Bi2NaSbO6 (space group R3), (11-20) face
functional: ML-BEEF-vdW, on RPBE's structures
ΔE_ads of H* (DFT, BEEF-vdW): -0.26 eV

CaBe2Ge2-type Ni2NdAs2, (101) face
functional: ML-r²SCAN
energy of sulfur adsorption with the regularized-restored SCAN (r²SCAN) functional: -1.92 eV

In3ZnNa2 (space group R-3m), (10-14) face
functional: ML-r²SCAN
energy of hydrogen adsorption with the regularized-restored SCAN (r²SCAN) functional: 0.11 eV

Mg4ZrY5 (space group I4/m), (001) surface
functional: ML-RPBE
RPBE adsorption energy of Cl: -2.76 eV

Ba2MgSc2Al2O9 (space group P212121), (103) surface
functional: an ML model of the study of adsorption in HSE06+D4 (starting from r2SCAN's structures)
F* adsorption energy ΔE_ads (hybrid DFT, HSE06+D4): -1.06 eV

GaNb4B (space group P4/mcc), (001) face
functional: an ML model of the study of adsorption in HSE06 (starting from r2SCAN's structures)
H adsorption energy (HSE06): -1.16 eV

Hf6N5 (space group C2/m), (10-2) face
functional: an ML model of the study of adsorption in HSE06+D4 (starting from r2SCAN's structures)
Cl* adsorption energy ΔE_ads (hybrid DFT, HSE06+D4): -2.80 eV

Ca2Ge2O7 (space group Fd-3m), (111) face
functional: ML-RPBE
RPBE adsorption energy of Cl: -0.40 eV